A fitted model's guesses:

| Crystal | Space group | Theory | Result |
|---|---|---|---|
| In2 Nb2 Ti3 | C2/m, No. 12 | ML-r²SCAN | Drude plasma frequency 2.21 eV |
| Ga1 Mg2 Rh3 | P-3m1, No. 164 | ML-r²SCAN | Drude plasma frequency 6.12 eV |
| Pt3CTe | I4/mmm | ML-r²SCAN | Drude plasma frequency 4.77 eV |
| Ga3Al | P63/mmc | ML-r²SCAN, from the Fermi surface | direction-averaged plasma frequency 9.91 eV |
| Co1 La2 Mg1 Y1 | P4/mmm, No. 123 | ML-r²SCAN | Drude plasma frequency 3.52 eV |
| Sc3AuN | R-3c | ML-r²SCAN | Drude plasma frequency 2.67 eV |
| Pt1 Ti1 V2 | P4mm, No. 99 | ML-r²SCAN | Drude plasma frequency 3.61 eV |
| Cr1 Ga2 Ir1 | Fm-3m, No. 225 | ML-r²SCAN | Drude plasma frequency 4.90 eV |
| Al3 Ga1 Ta2 | P-4m2, No. 115 | ML-r²SCAN | Drude plasma frequency 2.87 eV |
| Cu15 Mn5 Zn4 | Pm, No. 6 | ML-r²SCAN | Drude plasma frequency 4.72 eV |
| LiRh4Al3 | I4/mmm | ML-r²SCAN | Drude plasma frequency 6.11 eV |
| Rh2AuIn | P4/mmm | ML-r²SCAN | Drude plasma frequency 5.10 eV |
| La2NiPt6B | R-3m | ML-r²SCAN | Drude plasma frequency 3.11 eV |
| Co2 Ga1 La1 | Pmma, No. 51 | ML-r²SCAN | Drude plasma frequency 2.78 eV |
| Fe2 Ga1 La1 | Pmma, No. 51 | ML-r²SCAN | Drude plasma frequency 3.15 eV |
| V18Fe7Pd7Rh5 | P4/mmm | ML-r²SCAN | Drude plasma frequency 2.90 eV |
| Ba2Co8NiIr2Pt5 | Cmc21 | ML-r²SCAN | Drude plasma frequency 2.64 eV |
| N1 Pt1 Rh1 V3 Zr3 | Pnma, No. 62 | ML-r²SCAN | Drude plasma frequency 2.10 eV |
| Gd1 Pt5 | P6/mmm, No. 191 | ML-r²SCAN | Drude plasma frequency 5.18 eV |
| Nb5 Rh2 W1 | Amm2, No. 38 | ML-r²SCAN | Drude plasma frequency 3.89 eV |
| Ir5 Mo4 Zn1 | P4/mmm, No. 123 | ML-r²SCAN | Drude plasma frequency 6.68 eV |
| Hf1 Mg1 Nb4 Sc2 | Pc, No. 7 | ML-r²SCAN | Drude plasma frequency 2.71 eV |
| BaNa2Al | P4mm | ML-r²SCAN | Drude plasma frequency 3.21 eV |
| As3 Ga1 Ni6 Ta2 | R-3m, No. 166 | ML-r²SCAN | Drude plasma frequency 2.66 eV |